Estimates for ideal, clean interfaces

{"formula": "P4/nmm InBi(001) on I41/amd TbVO4(110)", "xc": "ML-r²SCAN+rVV10", "remark": "this method failed a lab check: work of separation", "separation work [J/m^2]": 0.37}
{"formula": "Y(0001) bonded to Ti-terminated Ti₃AlC₂(0001) (312 MAX type)", "xc": "ML-r²SCAN+rVV10", "remark": "this method has passed no lab check, and failed one on pairs that react", "ideal work of separation (W_sep) [J/m^2]": 3.04}
{"formula": "BaCO₃(100)/BaSiO₃(001) interface", "xc": "ML-r²SCAN+rVV10", "separation work [J/m^2]": 0.7}
{"formula": "KH(100)/LaOCl(001) interface", "xc": "ML-r²SCAN+rVV10", "separation work [J/m^2]": 0.26}
{"formula": "AlSb(110)/tetragonal GeO₂(110) interface", "xc": "ML-r²SCAN+rVV10", "separation work [J/m^2]": 1.27}
{"formula": "AgIn₅Se₈(001)/KAuO₂(010) interface", "xc": "ML-r²SCAN+rVV10", "separation work [J/m^2]": 0.4}
{"formula": "KPrO₂(101̄4)/Te(101̄0) interface", "xc": "ML-r²SCAN+rVV10", "separation work [J/m^2]": 0.5}
{"formula": "Ba₂ZnAs₂(010)/HoN(100) interface", "xc": "ML-r²SCAN+rVV10", "separation work [J/m^2]": 0.66}
{"formula": "WS₂(0001)/Bi₂Al₄O₉(010) interface", "xc": "ML-r²SCAN+rVV10", "separation work [J/m^2]": 0.17}
{"formula": "CuBSe₂(101)/Rb₃AuO(100) interface", "xc": "ML-r²SCAN+rVV10", "separation work [J/m^2]": 0.86}
{"formula": "ScRh₃(111)/Nb₆C₅(021) interface", "xc": "ML-r²SCAN+rVV10", "separation work [J/m^2]": 3.92}
{"formula": "Rh(111) bonded to LiTaO₃(112̄0) (lithium niobate type)", "xc": "ML-r²SCAN+rVV10", "remark": "this method failed a lab check: a work of adhesion's change between two substrates", "ideal work of separation (W_sep) [J/m^2]": 1.34}
{"formula": "Nb₂GaC(0001)/HfW₂(111) interface", "xc": "ML-r²SCAN+rVV10", "separation work [J/m^2]": 6.4}
{"formula": "ZrRu(100)/VRh₃(110) interface", "xc": "ML-r²SCAN+rVV10", "separation work [J/m^2]": 5.01}
{"formula": "C2/m In2Si2O7(010) on R-3m SrCN2(01-12)", "xc": "ML-r²SCAN+rVV10", "separation work [J/m^2]": 1.19}
{"formula": "P63/mmc Ti(0001) on Fd-3m Pd13Te3(111)", "xc": "ML-r²SCAN+rVV10", "separation work [J/m^2]": 4.6}
{"formula": "Pm-3m SrMg(100) on Pm-3m ScF3(110)", "xc": "ML-r²SCAN+rVV10", "remark": "this method failed a lab check: work of separation", "separation work [J/m^2]": 0.82}
{"formula": "Zr₂Si(211)/In(001) interface", "xc": "ML-r²SCAN+rVV10", "separation work [J/m^2]": 2.12}
{"formula": "Pnma Ni2Si(100) on Cmcm HfSi2(001)", "xc": "ML-r²SCAN+rVV10", "separation work [J/m^2]": 4.05}
{"formula": "NbO(100)/CaCl₂(100) interface", "xc": "ML-r²SCAN+rVV10", "remark": "this method failed a lab check: work of separation", "separation work [J/m^2]": 0.85}
{"formula": "HfSi(110)/NiSi₂(110) interface", "xc": "ML-r²SCAN+rVV10", "separation work [J/m^2]": 2.55}
{"formula": "Fm-3m YH2(111) on F-43m LuNiSb(100)", "xc": "ML-r²SCAN+rVV10", "remark": "this method failed a lab check: work of separation", "separation work [J/m^2]": 1.5}
{"formula": "Y(0001) bonded to SiC(101̄0) (4H structure)", "xc": "ML-r²SCAN+rVV10", "remark": "this method failed its lab check", "ideal work of separation (W_sep) [J/m^2]": 3.68}
{"formula": "LiPd(101̄0)/Pb₂O₃(101̄) interface", "xc": "ML-r²SCAN+rVV10", "remark": "this method failed a lab check: work of separation", "separation work [J/m^2]": 2.21}
{"formula": "I41md TaAs(001) on P-43m Cu3NbSe4(100)", "xc": "ML-r²SCAN+rVV10", "remark": "this method failed a lab check: work of separation", "separation work [J/m^2]": 0.56}
{"formula": "LaMg(100)/Th₂N₂Te(102) interface", "xc": "ML-r²SCAN+rVV10", "remark": "this method failed a lab check: work of separation", "separation work [J/m^2]": 1.37}
{"formula": "Pnma Ca2Si(011) on Fm-3m Rb2Te(110)", "xc": "ML-r²SCAN+rVV10", "separation work [J/m^2]": 0.53}
{"formula": "P21/m TaS3(10-2) on I4/mmm ZrH2(112)", "xc": "ML-r²SCAN+rVV10", "separation work [J/m^2]": 1.8}
{"formula": "FeCo(110)/LiPb(112̄0) interface", "xc": "ML-r²SCAN+rVV10", "separation work [J/m^2]": 2.1}
{"formula": "R-3m MoB2(01-12) on P63/mmc Ru(0001)", "xc": "ML-r²SCAN+rVV10", "separation work [J/m^2]": 4.15}
{"formula": "Hf₃Te₂(001)/TmTl(100) interface", "xc": "ML-r²SCAN+rVV10", "separation work [J/m^2]": 1.68}
{"formula": "Pmn21 Cu3AsS4(010) on Cmce LaOS(110)", "xc": "ML-r²SCAN+rVV10", "separation work [J/m^2]": 0.81}